ML-r2SCAN with HSE06 band edges gives O on Pd's site in PdS (space group P42/m) (in the growth that favours it most) (remark: further charges may be stable) a formation energy with Fermi level in mid gap of 1.59 eV. ML-r2SCAN with HSE06 band edges gives a Li-for-Sr substitution in SrMgB2O5 (space group P2_1/c, monoclinic) (in the growth environment that most promotes this defect) (remark: further charges may be stable) a formation energy with Fermi level in mid gap of 0.64 eV. ML-r2SCAN with HSE06 band edges predicts that a La-for-Ca substitution in Ca2Ge7O16 (space group P-4b2, tetragonal) (in the growth environment that most promotes this defect) (remark: further charges may be stable) has a formation energy with Fermi level in mid gap of -0.77 eV. ML-r2SCAN with HSE06 band edges predicts that Si on Ga's site in Mn4Ga3NiMo3O20 (space group Pnnn) (in the growth that favours it most) (remark: further charges may be stable) has a formation energy with Fermi level in mid gap of 0.49 eV. an ML model of the study of a defect (r2SCAN, against HSE06's band edges) predicts that a Sb-for-Si substitution in Cu2ZnSiTe3S (space group Cm, monoclinic) (remark: further charges may be stable) has a defect's formation energy in mid-gap, under the growth that favours it of 1.15 eV. ML-r2SCAN+rVV10 with HSE06 band edges gives Co on Sb's site in BiSb7Te12 (space group C2/m) (in the growth that favours it most) (remark: further charges may be stable) a formation energy with Fermi level in mid gap of 0.78 eV. an ML model of the study of a defect (r2SCAN, against HSE06's band edges, with one trapped carrier's self-interaction removed) predicts that a Cr-for-Nb substitution in Li4TaNb3O12 (space group R3, rhombohedral) (remark: further charges may be stable) has a defect's formation energy in mid-gap, under the growth that favours it of 0.22 eV. ML-r2SCAN with HSE06 band edges predicts that a vacancy on the Rb sublattice in CsRbLa2Si2O8 (space group P2_1, monoclinic) (in the growth environment that most promotes this defect) (remark: further charges may be stable) has a formation energy with Fermi level in mid gap of -0.34 eV. ML-r2SCAN with HSE06 band edges predicts that a Sc self-interstitial in HfScTi2InO8 (space group R-3c, rhombohedral) (in the growth environment that most promotes this defect) (remark: further charges may be stable) has a formation energy with Fermi level in mid gap of 2.36 eV. an ML model of the study of a defect (r2SCAN, against HSE06's band edges) gives H in an interstitial position in Ca4GeN4 (space group P2_1/c, monoclinic) (remark: further charges may be stable) a defect's formation energy in mid-gap, under the growth that favours it of 0.18 eV. an ML model of the study of a defect (r2SCAN, against HSE06's band edges) gives H in an interstitial position in tribarium silicate (Ba3SiO5) (space group P6_3mc, hexagonal) (remark: further charges may be stable) a defect's formation energy in mid-gap, under the growth that favours it of 0.63 eV. ML-r2SCAN with HSE06 band edges gives a Si-for-Fe substitution in Fe7MnO12 (space group P-1, triclinic) (in the growth environment that most promotes this defect) (remark: further charges may be stable) a formation energy with Fermi level in mid gap of 0.55 eV. ML-r2SCAN+rVV10 with HSE06 band edges gives a vacancy on the Se sublattice in ZnInGaSe3S (space group P2_1/m, monoclinic) (in the growth environment that most promotes this defect) (remark: further charges may be stable) a formation energy with Fermi level in mid gap of 1.51 eV. ML-r2SCAN with HSE06 band edges gives Cl on O's site in CaV2O6 (space group C2/m) (in the growth that favours it most) (remark: further charges may be stable) a formation energy with Fermi level in mid gap of 0.48 eV. ML-r2SCAN with HSE06 band edges predicts that a Cl-for-O substitution in Li7TaO6 (space group R3, rhombohedral) (in the growth environment that most promotes this defect) (remark: further charges may be stable) has a formation energy with Fermi level in mid gap of 0.93 eV. an ML model of the study of a defect (r2SCAN, against HSE06's band edges) gives a B-for-P substitution in ZnIn2SnP4 (space group I-42m, tetragonal) (remark: further charges may be stable) a defect's formation energy in mid-gap, under the growth that favours it of 3.22 eV. ML-r2SCAN+rVV10 with HSE06 band edges gives a Te antisite on the Zn site in Zn3BeTe4 (space group I-42m, tetragonal) (in the growth environment that most promotes this defect) (remark: further charges may be stable) a formation energy with Fermi level in mid gap of 1.92 eV. ML-r2SCAN with HSE06 band edges gives a Nb-for-Ti substitution in titanium dioxide (TiO2) (space group Pbcn, orthorhombic) (in the growth environment that most promotes this defect) (remark: further charges may be stable) a formation energy with Fermi level in mid gap of -0.49 eV. ML-r2SCAN with HSE06 band edges predicts that a Na self-interstitial in AgNa2AsS4 (space group I-42m, tetragonal) (in the growth environment that most promotes this defect) (remark: further charges may be stable) has a formation energy with Fermi level in mid gap of 1.09 eV. ML-r2SCAN with HSE06 band edges predicts that interstitial P in BaAl4O7 (space group Pnma) (in the growth that favours it most) (remark: further charges may be stable) has a formation energy with Fermi level in mid gap of 2.69 eV. ML-r2SCAN with HSE06 band edges predicts that a Ge self-interstitial in lutetium pyrogermanate (Lu2Ge2O7) (space group C2/m, monoclinic) (in the growth environment that most promotes this defect) (remark: further charges may be stable) has a formation energy with Fermi level in mid gap of 2.57 eV. ML-r2SCAN with HSE06 band edges predicts that Li in an interstitial position in monoclinic cobalt diarsenide (in the growth environment that most promotes this defect) (remark: further charges may be stable) has a formation energy with Fermi level in mid gap of 0.96 eV. ML-r2SCAN with HSE06 band edges gives an O-for-N substitution in cubic aluminum nitride (space group F-43m, cubic) (in the growth environment that most promotes this defect) (remark: further charges may be stable) a formation energy with Fermi level in mid gap of -0.80 eV. ML-r2SCAN with HSE06 band edges gives Au on Y's site in Y2O3 (space group P-3m1) (in the growth that favours it most) (remark: further charges may be stable) a formation energy with Fermi level in mid gap of 1.84 eV. ML-r2SCAN with HSE06 band edges gives Na on Te's site in NaTmTe2 (space group R-3m) (in the growth that favours it most) (remark: further charges may be stable) a formation energy with Fermi level in mid gap of 1.17 eV. ML-r2SCAN with HSE06 band edges predicts that a N-for-P substitution in Zn2Sn2AsP3 (space group C2, monoclinic) (in the growth environment that most promotes this defect) (remark: further charges may be stable) has a formation energy with Fermi level in mid gap of 1.64 eV. ML-r2SCAN+rVV10 with HSE06 band edges gives a Pb-for-S substitution in Cd4Te3S (space group Pmn2_1, orthorhombic) (in the growth environment that most promotes this defect) (remark: further charges may be stable) a formation energy with Fermi level in mid gap of 1.80 eV. ML-r2SCAN with HSE06 band edges gives a vacancy on the O sublattice in YSbO4 (space group P2_1/c, monoclinic) (in the growth environment that most promotes this defect) (remark: further charges may be stable) a formation energy with Fermi level in mid gap of 1.20 eV. an ML model of the study of a defect (r2SCAN, against HSE06's band edges) gives a Se-for-N substitution in molybdenum dinitride (MoN2) (space group P-6m2, hexagonal) (remark: further charges may be stable) a defect's formation energy in mid-gap, under the growth that favours it of 5.77 eV. ML-r2SCAN+rVV10 with HSE06 band edges predicts that a Ga-for-Cd substitution in Cd3ZnTe4 (space group I-42m, tetragonal) (in the growth environment that most promotes this defect) (remark: further charges may be stable) has a formation energy with Fermi level in mid gap of 0.16 eV. ML-r2SCAN with HSE06 band edges gives an Al-for-Ge substitution in GeSiO4 (space group P3_121, trigonal) (in the growth environment that most promotes this defect) (remark: further charges may be stable) a formation energy with Fermi level in mid gap of 0.69 eV. ML-r2SCAN+rVV10 with HSE06 band edges gives an Er-for-Ho substitution in CsHoZnTe3 (space group Cmcm, orthorhombic) (in the growth environment that most promotes this defect) (remark: further charges may be stable) a formation energy with Fermi level in mid gap of -0.06 eV.